Estimated by a model fitted to DFT

surrogate HSE06 gives the Ga_C-V_Si complex in zinc-blende SiC (remark: shallow levels aren't counted) a +2/+1 level relative to the VBM of 0.03 eV.